Calculated results with some random noise added

* HfZrO4 (Pc), N on O's site next to Si on Hf's site, an ordered alloy: approximate HSE06 (remark: N_O–Si_Hf(+5) has rearranged away from the named sites; N_O–Si_Hf(+5) may not be converged; the host may rearrange around N_O(+5); N_O(+5) may not be converged) E_bind ((N_O-Si_Hf)[5+] formed from N_O[5+] + Si_Hf[0], isolated defects minus complex) 2.99 eV
* sapphire (alumina), (Hᵢ–N_O) defect complex: approximate HSE06 E_bind ((N_O-Hᵢ)[0] formed from N_O[-] + Hᵢ[+], isolated defects minus complex) 2.2 eV